Surrogate-model predictions

## film of Cr(110) on MgF2(110)
ML-r²SCAN+rVV10 results
remark: this method failed a lab check: a work of adhesion's change between two substrates
interface separation energy: 0.84 J/m^2

## tetragonal CrO2(110) covered by trigonal TiSe2(0001)
ML-r²SCAN+rVV10 results
work of separation per unit area: 0.67 J/m^2

## cubic DyH2(111) covered by hexagonal Pm(0001)
ML-r²SCAN+rVV10 results
work of separation per unit area: 1.95 J/m^2

## monoclinic Cu2SiSe3(010) covered by cubic TiC(100)
ML-r²SCAN+rVV10 results
remark: this method failed a lab check: work of separation
work of separation per unit area: 1.1 J/m^2